Values estimated by a neural network for materials that may not exist

When (Sn,Sc)Ox-inserted amorphous SiO2/HfO2 at a cation dose of 10.9×10¹⁴ cm⁻² (50% Sn, 50% Sc) is calculated with ML-DFT (r2SCAN) (remark: a learned potential made the glass; this method failed a lab check; the HfO2 is largely crystalline), the Vth shift is -0.10 V. When the amorphous SiO2/HfO2 interface modified by an oxide layer of 75 at.% Te and 25 at.% Sr on a cation basis is calculated with ML-DFT (r2SCAN) (remark: a learned potential made the glass; this method failed a lab check; the HfO2 is largely crystalline), the Vth shift is -0.89 V. We ran ML-DFT (r2SCAN) on the amorphous SiO2/HfO2 interface modified by an oxide layer of 75 at.% W and 25 at.% C on a cation basis (remark: a learned potential made the glass; this method failed a lab check; the HfO2 is largely crystalline) and found that its Vth shift is -0.27 V. When the amorphous SiO2/HfO2 interface modified by an oxide layer of 75 at.% Na and 25 at.% Be on a cation basis is calculated with ML-DFT (r2SCAN) (remark: a learned potential made the glass; this method failed a lab check; the HfO2 is largely crystalline), the Vth shift is -1.32 V. When the amorphous SiO2/HfO2 interface modified by an oxide layer of 75 at.% Ce and 25 at.% Zr on a cation basis is calculated with ML-DFT (r2SCAN) (remark: a learned potential made the glass; this method failed a lab check; the HfO2 is largely crystalline), the Vth shift is -0.44 V. When the amorphous SiO2/HfO2 interface modified by an oxide layer of 75 at.% Ga and 25 at.% Mo on a cation basis is calculated with ML-DFT (r2SCAN) (remark: a learned potential made the glass; this method failed a lab check; the HfO2 is largely crystalline), the Vth shift is 0.09 V. We ran ML-DFT (r2SCAN) on the amorphous SiO2/HfO2 interface modified by an oxide layer of 75 at.% P and 25 at.% Eu on a cation basis (remark: a learned potential made the glass; this method failed a lab check; the HfO2 is largely crystalline) and found that its Vth shift is -0.47 V. When the amorphous SiO2/HfO2 interface modified by an oxide layer of 50 at.% Dy and 50 at.% Na on a cation basis is calculated with ML-DFT (r2SCAN) (remark: a learned potential made the glass; this method failed a lab check; the HfO2 is largely crystalline), the Vth shift is -1.08 V.